Surrogate-model predictions

Task: estimate the ML-estimated HSE06 result for substitutional Al on the Si sublattice next to interstitial N in 4H-SiC.
Answer: binding energy (positive if they attract) (Fermi level at the valence band's top) 1.42 eV

Q: What does ML-predicted HSE06 give for interstitial N beside W on the Ga site in wurtzite GaN?
A: The complex binding energy, W_Ga(+1) + N_i(-1) → W_Ga–N_i(0) is 2.15 eV.